Neural-network predictions for known or invented materials.

At the ML-r2SCAN meta-GGA level, V<sub>3</sub>N(10-11) surface (space group P-3m1) shows a surface energy σ of 2.73 J/m2.
At the ML-r2SCAN+rVV10 level, YZrRu<sub>2</sub>(110) surface (space group P4/mmm) shows a surface energy σ of 2.26 J/m2.
At the ML-r2SCAN meta-GGA level, the (530) surface of AlGa4Sb5 (space group Cmc21) shows a surface energy σ of 0.53 J/m2.
At the ML-r2SCAN meta-GGA level, RbYHf<sub>2</sub>O<sub>6</sub>(001) surface (space group C2/m) shows a surface energy σ of 0.38 J/m2.